crystal & symmetry & functional & result \\
\hline
Ba4Zr4CuPt3 & P4bm & ML-r2SCAN & ε$_{2}$ at 1 eV excluding the intraband (Drude) term 24.0 \\
KBiFeTaO$_{6}$ & R3 & ML-r2SCAN+U & volume magnetization μ$_{0M}$ 0.000 T \\
Ac$_{2}$MgGe$_{2}$ & P4/mbm & ML-r2SCAN & lightness (L*) 76.0 \\
Lu$_{2}$Zr$_{2}$Sc$_{5}$Cu$_{5}$Se$_{2}$O$_{18}$ & P$\bar{1}$ & ML-r2SCAN shifted to the HSE06 gap & birefringence (λ = 589 nm) 0.38 \\